Surrogate-model predictions for possibly hypothetical materials:

Within ML-r2SCAN, YSc4Ge (P4/mmm) is found to have a longitudinal speed of sound of 5.25 km s⁻¹.